Within ML-r2SCAN+rVV10, amorphous 90SiO2-5TeO2-5TiO2 (mol%) (remark: a learned potential made the glass) is found to have a formation energy per atom of -2.91 eV/atom.
Within ML-HSE06 hybrid DFT, Sr-site Sm in Sr5V3O12F (space group P63/m, no. 176) (remark: further charges may be stable; 4f levels left out) is found to have a (0/+) defect level above the top of the valence band of 4.65 eV.
Within ML-r2SCAN+rVV10, K15La10Np5Te6S24 (space group P21/m, no. 11) is found to have a formation energy from the elements of -2.01 eV/atom.
Within ML-r2SCAN+rVV10, K4U2GaS8 (space group C2/m, no. 12) is found to have an effective mass (holes) of 7.7 m0.